Approximate values from a learned model for materials that may not exist (not first-principles results).

## Sc₂TeSe₂ (space group Pca2₁, orthorhombic)
ML-r2SCAN+rVV10 results
estimated E_gap: 0.86 eV

## SrRuSi₂ (space group P4/nmm, tetragonal)
ML-DFT (r2SCAN) results
estimated E_gap: 0.00 eV

## Y9InGa2Co3 (space group P-31m)
ML-DFT (PBEsol) results
estimated E_gap: 0.00 eV

## Be₃Te₂I₂ (space group C2/c, monoclinic)
ML-r2SCAN+rVV10 results
estimated E_gap: 2.80 eV

## NiCuSnSb (space group Pmma, orthorhombic)
ML-DFT (PBEsol) results
estimated E_gap: 0.00 eV

## Tl₃Ge₃Te₄Se (space group R3m, rhombohedral)
ML-r2SCAN+rVV10 results
estimated E_gap: 0.00 eV

## Pm₃U₃Mn₂Sn₁₁Ir₂ (space group P312, trigonal)
ML-DFT (r2SCAN) results
remark: 4f levels left out
estimated E_gap: 0.00 eV

## UZr (space group R-3m, rhombohedral)
ML-r2SCAN+rVV10 results
estimated E_gap: 0.00 eV

## ZrVNi₆O₁₀ (space group P-1, triclinic)
ML-r2SCAN+U results
estimated E_gap: 1.13 eV

## MgZnS₂ (space group P-4m2, tetragonal)
ML-DFT (r2SCAN) results
estimated E_gap: 3.25 eV

## LaAu2Zn4 (space group P42/mnm)
ML-DFT (r2SCAN) results
estimated E_gap: 0.00 eV

## Co₄Pt₃ (space group I4/mmm, tetragonal)
ML-DFT (r2SCAN) results
estimated E_gap: 0.00 eV